molybdenum, vacancy-mediated molybdenum self-diffusion, path: the easiest by ML-r2SCAN on a learned potential's paths → migration barrier 1.42 eV
CaCuMn₂O₆ (P-1) by ML-r2SCAN+U → bulk modulus K 129 GPa
CaPt₅ (P6/mmm) by ML-DFT-r2SCAN → electron-phonon resistivity at 300 K 17.4 micro-ohm cm
VCr₂CN (Cmcm), (001) slab by ML-BEEF-vdW, on RPBE's structures → H adsorption energy (BEEF-vdW) -0.53 eV